Formula, Symmetry, Method, E [GPa]
Cr3CaSr4S12, P-6, ML-r2SCAN meta-GGA, 51
Au7Ag5Mg6Sr2, Cmmm, ML-r2SCAN meta-GGA, 69
Ga2Ba3Te4, P-3m1, ML-r²SCAN+rVV10, 40
TlKS2, I4/mcm, ML-r2SCAN meta-GGA, 39
Al4Ga3Ca2Ge, P-4m2, ML-r2SCAN meta-GGA, 68
Ni6Rh9Tm2, P6/mmm, ML-r2SCAN meta-GGA, 219
La3Co4O8, R-3m, ML-r2SCAN meta-GGA, 123
Li2KSb, P-3m1, ML-r²SCAN+rVV10, 34
Al9MnK2Si5, C2, ML-GGA-PBEsol, 96
ReHf2Y6C8N2, C2/m, ML-r2SCAN meta-GGA, 279
ordered Cd0.75Mg0.25Te, Cmmm, ML-r²SCAN+rVV10, 67
Ga2Al2SbAs2N, C2, ML-r²SCAN+rVV10, 125
Si3Ti2Rh3, P63/mcm, ML-r2SCAN meta-GGA, 227
Nb3HfC4, R-3m, ML-r2SCAN meta-GGA, 511
MgSr3Te4, Cmmm, ML-r²SCAN+rVV10, 55
MnTeO3, Pnma, ML-r²SCAN+U, 118